A fitted model's guesses for materials that may not exist (not simulated directly):

Formula  Theory  Remark  W_sep [J/m2]
MnPt(001) (P4/mmm)/CaO(100) (Fm-3m)  ML-r²SCAN+rVV10  this method failed a lab check  1.18
Si2N2O(110) (Cmc2_1)/Nb3P5(001) (Cmcm)  ML-r²SCAN+rVV10  this method failed a lab check  1.94
Pbcn Mo2C(010) on P-4m2 AlInP2(100) [zincblende (110)]  ML-r²SCAN+rVV10  this method failed a lab check  2.78
Ti2Se(100) (Pnnm)/AlAs(110) (F-43m), coincidence cell 2  ML-r²SCAN+rVV10  this method failed a lab check  1.89